ML estimates.

| crystal | space group | functional | result |
|---|---|---|---|
| In0.9375Ga0.0625As/In0.4375Ga0.5625As0.3125Sb0.6875 on InP(001) | - | ML-HSE06 + spin-orbit coupling | estimated band gap Eg of In0.9375Ga0.0625As 0.333 eV |
| AcNaI4 | C2/m, #12 | ML-r2SCAN | r2SCAN Eg w/o SOC 3.21 eV |